{"formula": "AgGaSi2As4", "sg": "I-4", "case": "hydrogen interstitial (H_i)", "xc": "an ML model of the study of a defect (r2SCAN, against HSE06's band edges)", "remark": "further charges may be stable", "E_f(defect) at E_F = (E_V + E_C)/2 for the most favorable chemical potentials [eV]": 1.7}
{"formula": "BaBr2F8", "sg": "Fm-3m", "case": "Ba on Br's site, in the growth that favours it most", "xc": "ML-r2SCAN with HSE06 band edges", "remark": "further charges may be stable", "defect formation energy E^f for a mid-gap Fermi level [eV]": 2.3}
{"formula": "As4S4 (arsenic monosulfide)", "sg": "P21/c", "case": "substitutional tin impurity at the arsenic site (SnAs)", "xc": "an ML model of the study of a defect (r2SCAN+rVV10, against HSE06's band edges)", "remark": "further charges may be stable", "E_f(defect) at E_F = (E_V + E_C)/2 for the most favorable chemical potentials [eV]": 1.0}
{"formula": "YCuPdS3", "sg": "P212121", "case": "Cu vacancy, in the growth that favours it most", "xc": "ML-r2SCAN with HSE06 band edges", "remark": "further charges may be stable", "defect formation energy E^f for a mid-gap Fermi level [eV]": 0.4}
{"formula": "Sr5Ca2Bi6S16 (strontium calcium bismuth sulfide)", "sg": "C2/m", "case": "nitrogen interstitial (N_i)", "xc": "an ML model of the study of a defect (r2SCAN+rVV10, against HSE06's band edges)", "remark": "further charges may be stable", "E_f(defect) at E_F = (E_V + E_C)/2 for the most favorable chemical potentials [eV]": 3.6}
{"formula": "InTaO4 (indium orthotantalate)", "sg": "Pnc2", "case": "native indium interstitial (In_i), growth conditions giving the lowest defect formation energy", "xc": "ML-r2SCAN with HSE06 band edges", "remark": "further charges may be stable", "defect formation energy E^f for a mid-gap Fermi level [eV]": 1.5}
{"formula": "HfH2TeO6", "sg": "P1", "case": "tellurium antisite on the hydrogen site (TeH), growth conditions giving the lowest defect formation energy", "xc": "ML-r2SCAN with HSE06 band edges", "remark": "further charges may be stable", "defect formation energy E^f for a mid-gap Fermi level [eV]": 1.3}
{"formula": "columbite-type magnesium metaniobate", "case": "substitutional ruthenium impurity at the niobium site (RuNb), growth conditions giving the lowest defect formation energy", "xc": "ML-r2SCAN with HSE06 band edges", "remark": "further charges may be stable", "defect formation energy E^f for a mid-gap Fermi level [eV]": 0.4}
{"formula": "MgCdSe2", "sg": "Pmc21", "case": "Se on Cd's site, in the growth that favours it most", "xc": "ML-r2SCAN+rVV10 with HSE06 band edges", "remark": "further charges may be stable", "defect formation energy E^f for a mid-gap Fermi level [eV]": 1.6}
{"formula": "SrP10 (strontium phosphide)", "sg": "Cmc21", "case": "strontium vacancy defect (VSr), growth conditions giving the lowest defect formation energy", "xc": "ML-r2SCAN with HSE06 band edges", "remark": "further charges may be stable", "defect formation energy E^f for a mid-gap Fermi level [eV]": 1.8}
{"formula": "MgP2O6 (magnesium metaphosphate)", "sg": "C2/c", "case": "substitutional antimony impurity at the oxygen site (SbO), growth conditions giving the lowest defect formation energy", "xc": "ML-r2SCAN with HSE06 band edges", "remark": "further charges may be stable", "defect formation energy E^f for a mid-gap Fermi level [eV]": 3.8}
{"formula": "Mg2HfO4", "sg": "Pbam", "case": "O vacancy", "xc": "an ML model of the study of a defect (r2SCAN, against HSE06's band edges)", "remark": "further charges may be stable", "E_f(defect) at E_F = (E_V + E_C)/2 for the most favorable chemical potentials [eV]": -0.2}
{"formula": "CdAlSbTe", "sg": "R3m", "case": "Li on Cd's site, in the growth that favours it most", "xc": "ML-r2SCAN+rVV10 with HSE06 band edges", "remark": "further charges may be stable", "defect formation energy E^f for a mid-gap Fermi level [eV]": 0.3}
{"formula": "Ag2CdSiSe3S", "sg": "Cm", "case": "substitutional phosphorus impurity at the sulfur site (PS), growth conditions giving the lowest defect formation energy", "xc": "ML-r2SCAN with HSE06 band edges", "remark": "further charges may be stable", "defect formation energy E^f for a mid-gap Fermi level [eV]": 0.8}
{"formula": "M′-type samarium orthotantalate", "case": "substitutional zirconium impurity at the tantalum site (ZrTa), growth conditions giving the lowest defect formation energy", "xc": "ML-r2SCAN with HSE06 band edges", "remark": "further charges may be stable", "defect formation energy E^f for a mid-gap Fermi level [eV]": -0.2}
{"formula": "ordered In0.125Ga0.875Sb", "sg": "F-43m", "case": "hydrogen interstitial (H_i)", "xc": "an ML model of the study of a defect (r2SCAN+rVV10, against HSE06's band edges)", "remark": "further charges may be stable", "E_f(defect) at E_F = (E_V + E_C)/2 for the most favorable chemical potentials [eV]": 2.0}
{"formula": "Zn2HfO4 (zinc hafnium oxide)", "sg": "Imma", "case": "magnesium interstitial (Mg_i)", "xc": "an ML model of the study of a defect (r2SCAN, against HSE06's band edges)", "remark": "further charges may be stable", "E_f(defect) at E_F = (E_V + E_C)/2 for the most favorable chemical potentials [eV]": 0.4}
{"formula": "ordered Sn0.5Ge0.5Se", "sg": "Pm", "case": "hydrogen interstitial (H_i)", "xc": "an ML model of the study of a defect (r2SCAN+rVV10, against HSE06's band edges)", "remark": "further charges may be stable", "E_f(defect) at E_F = (E_V + E_C)/2 for the most favorable chemical potentials [eV]": 1.4}
{"formula": "DyNbO4 (dysprosium orthoniobate)", "sg": "I41/a", "case": "substitutional tungsten impurity at the niobium site (WNb), growth conditions giving the lowest defect formation energy", "xc": "ML-r2SCAN with HSE06 band edges", "remark": "further charges may be stable", "defect formation energy E^f for a mid-gap Fermi level [eV]": -1.2}
{"formula": "HfO2 (hafnium dioxide)", "sg": "Pbca", "case": "substitutional dysprosium impurity at the oxygen site (DyO), growth conditions giving the lowest defect formation energy", "xc": "ML-r2SCAN with HSE06 band edges", "remark": "further charges may be stable", "defect formation energy E^f for a mid-gap Fermi level [eV]": 2.7}
{"formula": "La2Se5", "sg": "Pbcn", "case": "P on Se's site", "xc": "an ML model of the study of a defect (r2SCAN, against HSE06's band edges)", "remark": "further charges may be stable", "E_f(defect) at E_F = (E_V + E_C)/2 for the most favorable chemical potentials [eV]": 0.9}
{"formula": "YSc3O6 (yttrium scandium oxide)", "sg": "P21/m", "case": "substitutional magnesium impurity at the scandium site (MgSc), growth conditions giving the lowest defect formation energy", "xc": "ML-r2SCAN with HSE06 band edges", "remark": "further charges may be stable", "defect formation energy E^f for a mid-gap Fermi level [eV]": -0.1}
{"formula": "BaIn2O4 (barium indium oxide)", "sg": "P21/m", "case": "substitutional cerium impurity at the barium site (CeBa), growth conditions giving the lowest defect formation energy", "xc": "ML-r2SCAN with HSE06 band edges", "remark": "further charges may be stable", "defect formation energy E^f for a mid-gap Fermi level [eV]": -0.2}
{"formula": "BaMgSe2", "sg": "Pnma", "case": "Sr on Ba's site, in the growth that favours it most", "xc": "ML-r2SCAN+rVV10 with HSE06 band edges", "remark": "further charges may be stable", "defect formation energy E^f for a mid-gap Fermi level [eV]": 0.1}